Estimated by a model fitted to DFT

surrogate r²SCAN+rVV10 gives KCl(100) on BaO2(001) a separation work of 0.3 J/m^2.
surrogate r²SCAN+rVV10 gives PdSe2(001) on MgSiAs2(001) a separation work of 0.6 J/m^2.
surrogate r²SCAN+rVV10 gives Ir(111) on HfGeO4(112) (scheelite structure) (remark: this method failed a lab check: a work of adhesion's change between two substrates) an ideal work of separation (W_sep) of 1.8 J/m^2.
surrogate r²SCAN+rVV10 gives Ta4AlC3(0001) on NaCl(100) (remark: this method failed a lab check: work of separation) a separation work of 0.3 J/m^2.
surrogate r²SCAN+rVV10 predicts that Nb2AlC(10-10) on SnO2(110) (remark: this method failed a lab check: work of separation) has a separation work of 2.1 J/m^2.
surrogate r²SCAN+rVV10 predicts that Pm-3m ZrIr3(100) on Fm-3m SnF3(100) (remark: this method failed a lab check: work of separation) has a separation work of 1.4 J/m^2.
surrogate r²SCAN+rVV10 gives the B-terminated MgB2(0001)–Sn(100) interface (remark: this method has passed no lab check, and failed one on pairs that react) an ideal work of separation (W_sep) of 2.3 J/m^2.
surrogate r²SCAN+rVV10 predicts that V2AlC(0001) on PdHg(101) has a separation work of 3.6 J/m^2.